Neural-network predictions for possibly hypothetical materials (not simulated directly)

ML-r2SCAN+rVV10 gives double-layer Zr2AsTe2 (remark: this method failed a lab check) an interfacial work of separation of 0.359 J/m².

ML-r2SCAN+rVV10 gives LaMg (111) [Pm-3m] on SnSe (100) [Pnma] (remark: this method failed a lab check) a separation work of 2.12 J/m².

ML-r2SCAN, quasi-harmonic to first order predicts that Y6SnAs2Te3 (No. 12) has an α_V/3 at room temperature (r2SCAN) of 11.1 ×10⁻⁶ K⁻¹.

ML-HSE06 gives AsH14C21NO3 (P21) a high-frequency dielectric constant ε_∞ of 3.00.

ML-r²SCAN gives Sr3Ag2Ga7 (No. 166) a shear elastic modulus of 31.0 GPa.

ML-r²SCAN gives BaAlN (P4/nmm) a shear elastic modulus of 19.4 GPa.

ML-r²SCAN gives BaSrPtO3 (No. 12) a high-frequency dielectric constant ε_∞ of 5.43.

ML-r²SCAN gives the CoIr/a-HfSiO4 interface (remark: a learned potential made the glass) an unrelaxed work of separation of 1.09 J/m².

ML-r²SCAN predicts that the Ba/AlSb (110) interface has a γ_int of -1.94 J/m².

ML-r2SCAN with HSE06 band edges predicts that a N dopant on a S site in magnesium sulfide (No. 225) (remark: further charges may be stable) has a transition level ε(0/-) measured from the VBM of 0.79 eV.

ML-r2SCAN+rVV10 gives C22H24GaN4O4 (No. 2) a B_0 of 13.9 GPa.

ML-HSE06 gives a Ce dopant on a Ca site in Ca3SnO (No. 221) (remark: further charges may be stable) a transition level ε(+/0) measured from the VBM of 0.15 eV.